tetragonal O5 Ra4 Sr1 [I4/m], La on the Sr site (La_Sr) | ML-r2SCAN with HSE06 band edges (remark: further charges may be stable) | transition level above valence band (+1/0): 3.27 eV
monoclinic O12 Tc2 Y5 [C2/m], Tc-site vacancy (V_Tc) | ML-r2SCAN with HSE06 band edges (remark: further charges may be stable) | transition level above valence band (+1/0): 0.61 eV